# Output of a DFT surrogate for real and hypothetical materials

ML-r²SCAN+rVV10 run on ZrTm6SeS10 (space group P3m1) finished: hole mass = 0.98 m_e
ML-r2SCAN run on Ga2FeLi6 (space group R-3m), (01-12) facet finished: E_vac − EF = 2.83 eV